Estimates, from a fitted model

# ML-estimated band gap [eV]
Sr8Ta3In3Si2O24 | 4.4
In6Se0.05S6.95 | 0.9
NaAsSe3 | 1.8
Nb2BiNO5 | 2.2
Hg3Rb2Te4 | 1.6
Cu2ZnPb0.2Ge0.8S4 | 2.0
Cd0.39Hg0.61Te | 0.33
Mg9TiAs3S12Br7 | 2.1
CsTi1.6W0.4O6 | 3.1
Ge0.83Sn0.17S | 1.5
Rb2Zn2Se3 [C2/c] | 3.0
Cd0.55Hg0.45Te | 0.45
HgDy0.6Tb1.4Se4 | 1.5
Cs4Hg2Sb2Se7 | 2.1
Na10Ag3HgAs5 | 1.0
Pb0.96Ag0.04Se [#225] | 0.26
Bi2Te2.02Se0.98 | 0.25
Mg0.93Zn2.022Ga0.0384Al0.0096O3 [P63mc] | 3.9
Pr2Te0.94Ir0.06O2 | 2.3
KP3Sn2 | 1.4
HfNd2Te5 | 0.30
Sm2Sn1.6Ti0.4O7 | 4.2
O3SbTb | 3.2
Cd1.84Ca0.16NF | 2.5